Neural-network predictions for known or invented materials (not first-principles results)

We ran ML-r2SCAN on Ba2Fe3O3S2 [Pbam] and found that its shear modulus of elasticity is 43.2 GPa.